Y2Zr10Ga4Be7I (Cm) | ML-r²SCAN | compression modulus: 96 GPa
rhombohedral Sb(01$\bar{1}$5)/monoclinic ScAl$_3$N$_4$(010) [wurtzite (11-20)] Schottky contact | ML-r2SCAN+rVV10 with HSE06 band edges (remark: this method failed a lab check) | φ$_{Bn}$: 2.53 eV